Machine-learning estimates, not calculations

Calculations on Li2Se(110) (Fm-3m) with an InN(11-20) (P63mc) overlayer with surrogate r2SCAN+rVV10 yield an ideal work of separation (W_sep) of 0.8 J/m2.

Calculations on Dy2O2Te(103) (I4/mmm) with a BeTe(110) (F-43m) overlayer with surrogate r2SCAN+rVV10 yield an ideal work of separation (W_sep) of 0.6 J/m2.

Calculations on MgAs4(100) (P41212) with a KMgF3(100) (Pm-3m) overlayer with surrogate r2SCAN+rVV10 yield an ideal work of separation (W_sep) of 0.3 J/m2.

With surrogate r2SCAN+rVV10, we obtain for C2/m TaSb2(001) on Fm-3m TiC(100) an ideal work of separation (W_sep) of 2.4 J/m2.

Calculations on SrSn(001) (Cmcm) with an Y3Ge4(001) (Cmcm) overlayer with surrogate r2SCAN+rVV10 yield an ideal work of separation (W_sep) of 1 J/m2.

With surrogate r2SCAN+rVV10, we obtain for LuNiSb(110) (F-43m) with a ThSe(100) (Fm-3m) overlayer (remark: this method failed a lab check: work of separation) an ideal work of separation (W_sep) of 1.7 J/m2.

Calculations on P21/c HfO2(10-1) on I41/a SrWO4(101) with surrogate r2SCAN+rVV10 yield an ideal work of separation (W_sep) of 1 J/m2.

Calculations on Nb2C(100) (Pnma) with a Ti3B4(001) (Immm) overlayer with surrogate r2SCAN+rVV10 yield an ideal work of separation (W_sep) of 4.1 J/m2.